Ba0.5Pb0.5Zr0.25Ti0.75O3/AgSbO3, coherently strained to (001)-oriented GdScO3 by an ML model of a dielectric-dependent hybrid+SOC (remark: this method failed a lab check) => valence band discontinuity ΔEv (positive if higher in Ba0.5Pb0.5Zr0.25Ti0.75O3) 0.10 eV
ordered Mg0.75Hg0.25In1.5Ga0.5 (space group P4/mmm) by ML-r²SCAN => bulk modulus K 47.6 GPa